Within ML-r²SCAN+rVV10, amorphous Zr58Si7Te23Se12 (remark: a learned potential made the glass) is found to have a gravimetric density of 6.24 g cm⁻³.

Within ML-r²SCAN+rVV10, Ga₀.₅₄Ge₀.₂₇Sb₀.₁₁P₀.₀₈ glass (remark: a learned potential made the glass) is found to have a gravimetric density of 5.41 g cm⁻³.

Within ML-r²SCAN+rVV10, Ta₀.₅₃Hf₀.₃₅In₀.₁₂O₂.₂₀₅ glass (remark: a learned potential made the glass) is found to have a gravimetric density of 8.23 g cm⁻³.

Si₀.₆₅Zr₀.₂₅B₀.₁O₁.₉₅ glass was studied in ML-r²SCAN+rVV10 (remark: a learned potential made the glass), where its gravimetric density equals 2.89 g cm⁻³.

Si₀.₅₅Ge₀.₂₃Al₀.₁₈B₀.₀₄O₁.₈₉ glass was studied in ML-r²SCAN+rVV10 (remark: a learned potential made the glass), where its gravimetric density equals 2.65 g cm⁻³.

amorphous Nb12Se80Te8 was studied in ML-r²SCAN+rVV10 (remark: a learned potential made the glass), where its gravimetric density equals 4.51 g cm⁻³.

amorphous Hf61Ta18La16Sc5 oxide was studied in ML-r²SCAN+rVV10 (remark: a learned potential made the glass), where its gravimetric density equals 8.45 g cm⁻³.

Si₀.₈₁Al₀.₁Zr₀.₀₉O₁.₉₅ glass was studied in ML-r²SCAN+rVV10 (remark: a learned potential made the glass), where its gravimetric density equals 2.48 g cm⁻³.

Within ML-r²SCAN+rVV10, Ti₀.₆Al₀.₂₉Hf₀.₁₁O₁.₈₅₅ glass (remark: a learned potential made the glass) is found to have a gravimetric density of 4.49 g cm⁻³.

Within ML-r²SCAN+rVV10, Ge₀.₂₂Sb₀.₂₉Te₀.₁₉Se₀.₃ glass (remark: a learned potential made the glass) is found to have a gravimetric density of 5.36 g cm⁻³.

Within ML-r2SCAN, non-crystalline Fe₀.₄₂Ni₀.₃₂Si₀.₀₉B₀.₁₇ (remark: a learned potential made the glass) is found to have a gravimetric density of 7.45 g cm⁻³.

Al₀.₄₅Y₀.₃₂Ta₀.₁₃In₀.₁O₁.₆₃ glass was studied in ML-r²SCAN+rVV10 (remark: a learned potential made the glass), where its gravimetric density equals 5.15 g cm⁻³.

zirconium silicon aluminum oxynitride glass (Si/(Zr+Si+Al) = 0.32, Al/(Zr+Si+Al) = 0.19, N/(N+O) = 0.33) was studied in ML-r²SCAN+rVV10 (remark: a learned potential made the glass), where its gravimetric density equals 4.31 g cm⁻³.

non-crystalline Co₀.₃₅Fe₀.₂₇Zr₀.₁₉B₀.₁₉ was studied in ML-r2SCAN (remark: a learned potential made the glass), where its gravimetric density equals 7.50 g cm⁻³.

Within ML-r2SCAN, Ni₀.₀₈Si₀.₆₂B₀.₃ glass (remark: a learned potential made the glass) is found to have a gravimetric density of 4.18 g cm⁻³.

Within ML-r2SCAN, non-crystalline Fe₀.₅₉Ta₀.₁₆B₀.₂₅ (remark: a learned potential made the glass) is found to have a gravimetric density of 9.67 g cm⁻³.

Within ML-r²SCAN+rVV10, Mg₀.₅₁Zr₀.₄₉O₁.₄₉ glass (remark: a learned potential made the glass) is found to have a gravimetric density of 4.49 g cm⁻³.

magnesium yttrium oxynitride glass (Y/(Mg+Y) = 0.22, N/(N+O) = 0.76) was studied in ML-r²SCAN+rVV10 (remark: a learned potential made the glass), where its gravimetric density equals 3.42 g cm⁻³.

non-crystalline Co₀.₆₅Si₀.₁₁B₀.₂₄ was studied in ML-r2SCAN (remark: a learned potential made the glass), where its gravimetric density equals 7.69 g cm⁻³.

Ta₀.₂₇Ge₀.₂₂Te₀.₅₁ glass was studied in ML-r²SCAN+rVV10 (remark: a learned potential made the glass), where its gravimetric density equals 7.49 g cm⁻³.

La₀.₃₉Zr₀.₃₂Al₀.₂₉O₁.₆₆ glass was studied in ML-r²SCAN+rVV10 (remark: a learned potential made the glass), where its gravimetric density equals 5.28 g cm⁻³.

Within ML-r²SCAN+rVV10, Si₀.₁₆Sb₀.₁₇Se₀.₆₇ glass (remark: a learned potential made the glass) is found to have a gravimetric density of 4.20 g cm⁻³.

Ge₀.₆₂Te₀.₁₉Ti₀.₁₃Al₀.₀₆O₁.₉₇ glass was studied in ML-r²SCAN+rVV10 (remark: a learned potential made the glass), where its gravimetric density equals 4.15 g cm⁻³.

Within ML-r²SCAN+rVV10, Sn₀.₀₄Ge₀.₀₉B₀.₁₈Te₀.₆₉ glass (remark: a learned potential made the glass) is found to have a gravimetric density of 5.20 g cm⁻³.